# Machine-learning estimates for possibly hypothetical materials (not simulated directly)

Formula  Space group  Case  Theory  Remark  Result
PbSnO3  I4/m  Pb and Sn on each other's sites, charge: 0  ML-DFT (r2SCAN)  -  antisite pair formation energy (nearby sites) 2.08 eV
Ag(001) on top of Mo-terminated Mo2B(001)  -  -  ML-r2SCAN+rVV10  this method failed a lab check  ideal work of separation 3.03 J m⁻²
AgCuZrSe3  Cmcm  -  ML-DFT (r2SCAN)  -  effective mass of electrons 0.66 m_e
Sn2BiS4(10-14)  R-3m, #166  -  ML-r2SCAN+rVV10  -  surface energy per unit area 0.29 J m⁻²
PbAg3Y3S7  P-4, #81  -  ML-G0W0 with spin-orbit coupling  -  estimated E_g 2.05 eV
GaIn5Mg2  Cmcm, #63  -  ML-DFT (r2SCAN)  -  free-carrier plasma frequency 6.75 eV
AlGa2  P4/mmm, #123  -  ML-DFT (r2SCAN)  -  heat of formation 0.12 eV/atom
WSe2 monolayer/TaN(100)  -  -  ML-r2SCAN+rVV10  -  work per unit area to rigidly separate the interface 1.13 J m⁻²
Nb3RbO8(001)  P21/m, #11  -  ML-r2SCAN+U+rVV10  -  VBM depth below vacuum 6.09 eV
amorphous Mg63Ni20B17 oxide  -  -  ML-r2SCAN+rVV10  a learned potential made the glass  formation energy -2.60 eV/atom
Ir4Mo3Cu2Zn3  P1, #1  -  ML-DFT (r2SCAN)  -  estimated E_g 0.00 eV
LaMg2AsO6  P21, #4  at a temperature of 300 K  ML-DFT (r2SCAN)  -  k_L (no isotope scattering) 4.9 W/m·K
CaS(100)/CdGeAs2(101) heterojunction, coincidence cell 2  -  -  ML-r2SCAN+rVV10 with HSE06 band edges  -  band offset VBM(CaS) − VBM(CdGeAs2) -1.37 eV
Au3Hf3GeSb2  P-62m, #189  -  ML-DFT (r2SCAN)  -  bulk modulus B 127 GPa
a-Ag–Te–Se (35 at.% Ag, 24 at.% Te and 41 at.% Se)  -  -  ML-r2SCAN+rVV10  a learned potential made the glass  tensile modulus 31.1 GPa
Hf electrode on a-HfSiO4, with 7 O/nm² at the interface  -  -  ML-DFT (r2SCAN)  a learned potential made the glass  unrelaxed W_ad 2.07 J m⁻²
Ge14H13Br5OZn  P-1, #2  neutral Br vacancy defect (Vac_Br), Br-rich  ML-r2SCAN+rVV10  -  ΔE_f 2.69 eV
a-SiO2/a-HfO2 interface with Ba–Cs oxide interlayer (cation ratio 50:50)  -  -  ML-DFT (r2SCAN)  a learned potential made the glass; this method failed a lab check; the HfO2 is largely crystalline  shift in threshold voltage -1.845 V
monolayer α-In2Se3 (octahedral In down) on Sc(0001)  -  -  ML-r2SCAN+rVV10  -  work per unit area to rigidly separate the interface 6.59 J m⁻²
GaAg6Mg5  Immm, #71  -  ML-DFT (r2SCAN)  -  estimated E_g 0.00 eV
In0.6875Ga0.3125As/Al0.875Ga0.125As0.0625Sb0.9375 interface, pseudomorphic on InAs(001)  -  -  ML-HSE06+SOC  this method failed a lab check  band offset CBM(Al0.875Ga0.125As0.0625Sb0.9375) − CBM(In0.6875Ga0.3125As) 1.35 eV
Li2BaSiSe3S  P1, #1  -  ML-r2SCAN+rVV10  -  effective mass of electrons 0.53 m_e
SrSbSe2F  P4/nmm  -  ML-GW (G₀W₀@HSE06)  -  estimated E_g 0.57 eV
Fe5Co2Ni  P4/mmm  -  ML-hybrid DFT (HSE06)  -  estimated E_g 0.00 eV